Estimated by a model fitted to DFT

crystal & space group & case & theory & remark & result \\
\hline
HfZrO4 & Pc & Cu in interstitial configuration in charge state +1, ordered ferroelectric & surrogate r2SCAN & - & migration enthalpy 1.14 eV \\
rutile SnO2 & - & La_Sn-Si_O pair & ML-estimated HSE06 & - & binding energy (positive if they attract) (between neutral defects) 2.62 eV \\
monoclinic HfO2 & P21/c & Cr atom at an interstitial site beside C on the Hf site & surrogate HSE06 & - & binding energy at E_F = mid-gap 2.05 eV \\
zinc-blende AlAs & F-43m & Sc_Al-W_Al pair & ML-estimated HSE06 & shallow levels aren't counted & transition level above valence band (+2/+1) 0.59 eV \\
HfSiO4 & I41/amd & interstitial Ru diffusion, zircon-type, charge +3 & ML-estimated HSE06 & - & migration barrier 1.51 eV \\
crystalline InGaZnO4, with Ga and Zn ordered in rows & - & La on the Ga sublattice adjacent to Be at a site normally held by In & ML-HSE06 & - & energy gain upon Be_In(0) + La_Ga(0) → Be_In–La_Ga(0) 0.83 eV \\
β-Ga2O3 & - & interstitial Si atom carrying total charge +2 & ML-r2SCAN & - & activation energy for migration 0.93 eV \\
rock-salt MgO & - & Be_Mg-Cd_Mg complex & ML-estimated HSE06 & shallow levels aren't counted & transition level below conduction band (+2/+1) 6.43 eV \\
β-Si3N4 & - & Mg at a site normally held by Si directly beside Ba on the Si sublattice & ML-predicted HSE06 & - & pair binding energy at total charge +1 2.33 eV \\
Si-I & - & Cu atom at an interstitial site beside a S atom occupying a Si site & estimated HSE06 & shallow levels aren't counted & +1/0 ionization level above the VBM 0.83 eV \\
A-La2O3 & - & Si_La substitution beside a Si_La substitution & estimated HSE06 & - & binding energy when E_F lies at the conduction band's bottom 0.65 eV \\
wurtzite ZnO & - & N interstitial beside Cd replacing a Zn atom & ML-predicted HSE06 & shallow levels aren't counted & transition level above valence band (+2/+1) 0.47 eV \\
zinc-blende GaAs & - & W substituting for Ga directly beside the F-on-As substitution & ML-HSE06 & shallow levels aren't counted & transition level above valence band (0/-1) 1.15 eV \\
bulk hexagonal BN & - & complex of Na on the B sublattice and the Hf_B substitutional defect at nearest-neighbour separation & ML-predicted HSE06 & - & binding energy (positive if they attract) (Fermi level at the valence band's top) 1.7 eV \\
wurtzite AlN & - & La substituting for Al beside a Be_Al substitution & ML-HSE06 & - & binding energy (positive if they attract) (Be_Al(-1) + La_Al(0) → Be_Al–La_Al(-1)) 0.33 eV \\
wurtzite GaN & - & nearest-neighbor pair of an extra, interstitial C atom and the Ga vacancy & ML-estimated HSE06 & shallow levels aren't counted & depth of the +2/+1 level below the CBM 2.82 eV \\